The following values are all machine-learning estimates of the named functional's results, rather than calculations or measurements. Some random noise has been added.

The value we adopt for the surrogate r2SCAN+rVV10 interfacial work of separation of the interface between NiAl(110) and Sc-terminated ScB2(11-21) (aluminium diboride type) containing B impurities at 1.1e15 cm⁻² (remark: this method has passed no lab check, and failed one on pairs that react) is about 3.7 J m-2.
The surrogate r2SCAN+rVV10 value of the relaxed work of separation for Cu(111) deposited over 2.6 atoms/nm² of Mn on HfSiO4(100) (zircon type) (remark: this method failed a lab check: a work of adhesion's change between two substrates) is about 1.13 J m-2.
Going by surrogate r2SCAN+rVV10, the relaxed separation work for the Ni(001)/In2O3(110) (bixbyite structure) stack with S at 6.9 atoms per nm² between the layers (remark: this method failed a lab check: a work of adhesion's change between two substrates) should be 0.4 J m-2.
Going by surrogate r²SCAN, the relaxed separation energy per unit area for Bi(0001) deposited over 8.3 atoms/nm² of Zr on In2O3(110) (bixbyite structure) (remark: not checked against measurements) should be 1.0 J m-2.
The predicted relaxed interfacial work of separation for Cu(001) deposited over a sheet density of 1.3e15 H atoms per cm² on SiC(11-20) (4H structure) (remark: this method failed its lab check), using surrogate r2SCAN+rVV10, is about 0.8 J m-2.
With surrogate r²SCAN, the interfacial work of separation for Bi(0001) on ZrO2(001) (baddeleyite structure) with 7.5 F atoms per square nanometre between them (remark: not checked against measurements) is about 1.2 J m-2.
Property: work of separation after relaxation; system: the interface between Sb(0001) and Re-terminated ReB2(0001) (rhenium diboride type) containing a sheet density of 6.9e14 F atoms per cm² (remark: not checked against measurements); surrogate r²SCAN value: 0.8 J m-2.
If you need the relaxed work of separation (cost per unit area of detaching the film, with the impurity on the more favourable face) for a layer of Bi(0001) on a substrate of YB6(111) (calcium hexaboride type) with a sheet density of 2.6e14 F atoms per cm² sandwiched between them (remark: not checked against measurements), surrogate r²SCAN gives about 0.1 J m-2.
Estimated relaxed work of separation for Sn(100) on Al-terminated V2AlC(0001) (211 MAX type) with 8.7 O atoms per square nanometre where the two meet (remark: this method has passed no lab check, and failed one on pairs that react) (surrogate r2SCAN+rVV10): 0.44 J m-2.
The value we adopt for the surrogate r2SCAN+rVV10 work of separation (relaxed separated slabs minus the joined interface, per unit area, with the impurity on its preferred side) of Al(001)/TiO2(110) (rutile structure) with 8.4 O atoms per square nanometre between film and substrate (remark: this method failed a lab check: a work of adhesion's change between two substrates) is 2.22 J m-2.
The surrogate r2SCAN+rVV10 result for the relaxed work of separation (impurity left on the energetically preferred surface) of the Pt(001)-on-NaTaO3(120) (orthorhombic perovskite type) interface carrying 1 ML of Cr (remark: this method failed a lab check: a work of adhesion's change between two substrates) is 2.5 J m-2.
